- orthorhombic Mg₆IrAg₅ (space group Immm): ML-r2SCAN shear modulus 32.8 GPa
- glassy strontium silicon aluminum oxide (Sr₀.₃₇Si₀.₃₆Al₀.₂₇O₁.₄₉₅): an ML model of a learned potential density 3.33 g/cm³